Crystal	Symmetry	Method	Predicted band gap [eV]
Ca₇Sb₃N₂	Cmmm	ML-HSE06	0.00
K₃RbMgCl₆	R3̄c	ML-HSE06	6.37